{"formula": "Ag3TeF8", "sg": "No. 21", "xc": "ML-DFT-r2SCAN", "formation energy [eV/atom]": -1.53}
{"formula": "Ca4SbPO(101) slab", "sg": "No. 107", "case": "from the bulk band edges", "xc": "ML-DFT-HSE06", "ionization potential [eV]": 2.96}